Estimates for ideal, clean interfaces

TaN(11-20) (P-62m) on Nb2AlC(0001) by surrogate r²SCAN+rVV10 → work of separation W_sep 4.7 J m⁻²